| compound | space group | method | m$_{h}$* [m0] |
|---|---|---|---|
| V2O3F | Cmcm | ML-r²SCAN+U | 4.1 |